Approximate values: calculated results with some random noise added.

In this work, the solute-vacancy binding energy (positive if they attract) for vacancy-mediated Mg diffusion on the Ti sublattice in titanium (Ti) (P6_3/mmc, hcp) at the approximate DFT (r2SCAN) level is about 0.1 eV.
If approximate DFT (r2SCAN) is used for Mo migration by the vacancy mechanism in Ti (P63/mmc, hcp, on Ti's site, paired with a vacancy of Ti), the resulting activation energy of diffusion is 2.15 eV.
Applied to copper containing dissolved titanium at 900 kelvin, approximate DFT (r2SCAN) gives the free energy of segregation to grain boundaries as about -0.67 eV.
As for the La-N pair (LaZr–NO) in zircon-type ZrSiO4, the binding energy (positive if they attract) (between neutral defects) with approximate hybrid DFT (HSE06) comes out at about 0.85 eV.
Approximate hybrid DFT (HSE06) binding energy (positive if they attract) (Fermi level at mid-gap) for the Cu-Li pair (Cu_Zn–Li_i) in wurtzite zinc(II) oxide: about 0.20 eV.
